A fitted model's guesses for materials that may not exist

We ran ML-r2SCAN+rVV10 on ordered Hg$_{0.5}$Zn$_{0.5}$Te in Ibam and found that its formation energy is -0.27 eV/atom.

When Nb20Mo16As3W in Cmmm is calculated with ML-r²SCAN, the formation energy is -0.20 eV/atom.

When Ca$_4$CdSe$_4$Te in R3m is calculated with ML-r2SCAN+rVV10, the formation energy is -1.92 eV/atom.

We ran ML-r2SCAN+rVV10 on Sr3AsN in P63/mmc and found that its formation energy is -1.10 eV/atom.

When Sc$_4$Ca$_2$SiSe$_5$ in P2/m is calculated with ML-r²SCAN, the formation energy is -1.80 eV/atom.

When Al$_2$SrTe$_4$ in R$\bar{3}$m is calculated with ML-HSE06+D3, the formation energy is -0.87 eV/atom.

When Fe$_2$Zn$_3$SiS$_8$ in P$\bar{4}$ is calculated with ML-r²SCAN, the formation energy is -0.72 eV/atom.

When WHg$_2$O$_5$ in P1 is calculated with ML-r²SCAN, the formation energy is -1.37 eV/atom.

We ran ML-r²SCAN on Au$_6$Y$_2$Si in Fm$\bar{3}$m and found that its formation energy is -0.63 eV/atom.

When Cr5Te6Se2 in C2/m is calculated with ML-r²SCAN, the formation energy is -0.53 eV/atom.

When BaSI in C2/m is calculated with ML-r2SCAN+rVV10, the formation energy is -1.87 eV/atom.

When Sr$_4$Al$_2$O$_8$ in P1 is calculated with ML-r²SCAN, the formation energy is -2.93 eV/atom.